Crystal & Method & Remark & Result \\
\hline
amorphous Sb60Sc26Y14 oxynitride with 27% N & ML-r2SCAN & a learned potential made the glass & formation energy -1.90 eV/atom \\
glassy Ga8Sb8Te51Se33 & ML-HSE06 & a learned potential made the glass & predicted gap without tail states 1.32 eV \\
GeSb2Te4(0001)/Ir2P(110) stack & ML-r²SCAN+rVV10 & this method failed a lab check & work of separation 1.49 J/m² \\
junction between In0.6875Ga0.3125P and GaAs0.8125P0.1875 (substrate: In0.25Ga0.75As(001)) & ML-HSE06+SOC & this method failed a lab check & hole barrier from the first layer into the second -0.46 eV \\